Estimated by a model fitted to DFT

Q: What does ML-estimated r²SCAN+rVV10 give for R-3m As(0001) on Fddd TiSi2(010)?
A: The work of separation W$_{sep}$ is 0.88 J/m2.

Task: estimate the ML-estimated r²SCAN+rVV10 result for LuPd(100) [Pm$\bar{3}$m] deposited on Hf(10$\bar{1}$0) [P6$_{3}$/mmc].
Answer: work of separation W$_{sep}$ 3.65 J/m2

Task: estimate the ML-estimated r²SCAN+rVV10 result for P63/mmc Ta2AlC(0001) on I-42d CuInS2(103) (remark: this method failed a lab check: work of separation).
Answer: work of separation W$_{sep}$ 3.22 J/m2

Task: estimate the ML-estimated r²SCAN+rVV10 result for P63/mmc AlTi4N3(0001) on P63/mmc NbSe2(0001).
Answer: work of separation W$_{sep}$ 3.1 J/m2

Task: estimate the ML-estimated r²SCAN+rVV10 result for In(101)/ζ-Fe2N-structured W$_{2}$C(101) (remark: this method has passed no lab check, and failed one on pairs that react).
Answer: work of separation W$_{sep}$ 2.55 J/m2

Task: estimate the ML-estimated r²SCAN+rVV10 result for Cmcm Hf3AlN(001) on P42/mnm V8N(110).
Answer: work of separation W$_{sep}$ 4.1 J/m2

Task: estimate the ML-estimated r²SCAN+rVV10 result for W$_{2}$C(010) [Pbcn] deposited on CsS(011) [Immm] (remark: this method failed a lab check: work of separation).
Answer: work of separation W$_{sep}$ 1.56 J/m2

Task: estimate the ML-estimated r²SCAN+rVV10 result for LaZn(110) [Pm$\bar{3}$m] deposited on Ca$_{2}$Ta$_{2}$O$_{7}$(110) [Fd$\bar{3}$m] (remark: this method failed a lab check: work of separation).
Answer: work of separation W$_{sep}$ 1.31 J/m2

Task: estimate the ML-estimated r²SCAN+rVV10 result for Ag$_{2}$O(110) [Pn$\bar{3}$m] deposited on PbTiO$_{3}$(100) [P4mm].
Answer: work of separation W$_{sep}$ 1.7 J/m2

Q: What does ML-estimated r²SCAN+rVV10 give for Pm-3m PrCd(110) on R-3m PdCoO2(0001)?
A: The work of separation W$_{sep}$ is 4.42 J/m2.

Task: estimate the ML-estimated r²SCAN+rVV10 result for ThGe(100) [Fm$\bar{3}$m] deposited on Fe(110) [Im$\bar{3}$m].
Answer: work of separation W$_{sep}$ 3.12 J/m2

Task: estimate the ML-estimated r²SCAN+rVV10 result for tetragonal Ti2N(110) on a rhombohedral BaSnF6(11-20) substrate (remark: this method failed a lab check: work of separation).
Answer: work of separation W$_{sep}$ 3.11 J/m2

Q: What does ML-estimated r²SCAN+rVV10 give for Co$_{2}$FeGa(100) [Fm$\bar{3}$m] deposited on RbSmSe$_{2}$(10$\bar{1}$4) [R$\bar{3}$m] (remark: this method failed a lab check: work of separation)?
A: The work of separation W$_{sep}$ is 1.37 J/m2.

Task: estimate the ML-estimated r²SCAN+rVV10 result for ThIr$_{5}$(10$\bar{1}$0) [P6/mmm] deposited on AgAlSe$_{2}$(110) [I$\bar{4}$2d] (remark: this method failed a lab check: work of separation).
Answer: work of separation W$_{sep}$ 2.51 J/m2

Task: estimate the ML-estimated r²SCAN+rVV10 result for Pm-3m HoRh(111) on P63/mmc VP(10-10).
Answer: work of separation W$_{sep}$ 3.22 J/m2

Task: estimate the ML-estimated r²SCAN+rVV10 result for LaOCl(001) [P4/nmm] deposited on AlInAs$_{2}$(100) [P$\bar{4}$m2] [zincblende (110)].
Answer: work of separation W$_{sep}$ 0.43 J/m2

Task: estimate the ML-estimated r²SCAN+rVV10 result for Pm-3m FeNi3(111) on R-3 ZnPdF6(0001) (remark: this method failed a lab check: work of separation).
Answer: work of separation W$_{sep}$ 2.7 J/m2

Task: estimate the ML-estimated r²SCAN+rVV10 result for Ir(111) [Fm$\bar{3}$m] deposited on RbDyO$_{2}$(0001) [R$\bar{3}$m] (remark: this method failed a lab check: work of separation).
Answer: work of separation W$_{sep}$ 0.5 J/m2

Q: What does ML-estimated r²SCAN+rVV10 give for Ni$_{2}$In$_{3}$(01$\bar{1}$1) [P$\bar{3}$m1] deposited on CaTe(100) [Fm$\bar{3}$m] (remark: this method failed a lab check: work of separation)?
A: The work of separation W$_{sep}$ is 0.61 J/m2.

Q: What does ML-estimated r²SCAN+rVV10 give for NdGa$_{2}$(10$\bar{1}$2) [P6/mmm] deposited on AgGaSe$_{2}$(110) [I$\bar{4}$2d] (remark: this method failed a lab check: work of separation)?
A: The work of separation W$_{sep}$ is 1.67 J/m2.

Q: What does ML-estimated r²SCAN+rVV10 give for Fm-3m Ag(111) on P63/m Si3N4(0001) (remark: this method failed a lab check: work of separation)?
A: The work of separation W$_{sep}$ is 1.45 J/m2.

Q: What does ML-estimated r²SCAN+rVV10 give for Tl(0001) on Ga2O3(010) (β-gallia structure) (remark: this method failed a lab check: a work of adhesion's change between two substrates)?
A: The work of separation W$_{sep}$ is 0.92 J/m2.

Task: estimate the ML-estimated r²SCAN+rVV10 result for Al$_{2}$O$_{3}$(01$\bar{1}$2) [R$\bar{3}$c] deposited on MgTi$_{2}$O$_{5}$(001) [Cmcm].
Answer: work of separation W$_{sep}$ 1.85 J/m2

Q: What does ML-estimated r²SCAN+rVV10 give for ZrPtGe(101) [Pnma] deposited on BaSnO$_{3}$(100) [Pm$\bar{3}$m] (remark: this method failed a lab check: work of separation)?
A: The work of separation W$_{sep}$ is 2.4 J/m2.

Q: What does ML-estimated r²SCAN+rVV10 give for Pm-3m HoRh(110) on Pm-3m TiRe(100)?
A: The work of separation W$_{sep}$ is 3.93 J/m2.

Q: What does ML-estimated r²SCAN+rVV10 give for Fm-3m Al(100) on F-43m ScPdSb(100) (remark: this method failed a lab check: work of separation)?
A: The work of separation W$_{sep}$ is 2.03 J/m2.

Task: estimate the ML-estimated r²SCAN+rVV10 result for Mn$_{2}$Au(001) [I4/mmm] deposited on Nb$_{3}$Au(100) [Pm$\bar{3}$n].
Answer: work of separation W$_{sep}$ 3.68 J/m2

Task: estimate the ML-estimated r²SCAN+rVV10 result for MnPd(110) [P4/mmm] deposited on SnS(100) [Pnma] (remark: this method failed a lab check: work of separation).
Answer: work of separation W$_{sep}$ 1.29 J/m2

Q: What does ML-estimated r²SCAN+rVV10 give for Au(111)/C49-structured ZrSi$_{2}$(001) (remark: this method has passed no lab check, and failed one on pairs that react)?
A: The work of separation W$_{sep}$ is 2.52 J/m2.

Q: What does ML-estimated r²SCAN+rVV10 give for Hf(0001)/orthorhombic perovskite-structured LaGaO$_{3}$(010) (remark: this method failed a lab check: a work of adhesion's change between two substrates)?
A: The work of separation W$_{sep}$ is 4.02 J/m2.

Q: What does ML-estimated r²SCAN+rVV10 give for Pm-3n Nb3Te(110) on P63/mmc Nb2AlC(0001)?
A: The work of separation W$_{sep}$ is 4.5 J/m2.

Task: estimate the ML-estimated r²SCAN+rVV10 result for Mo(100) [Im$\bar{3}$m] deposited on Al(110) [Fm$\bar{3}$m].
Answer: work of separation W$_{sep}$ 4.58 J/m2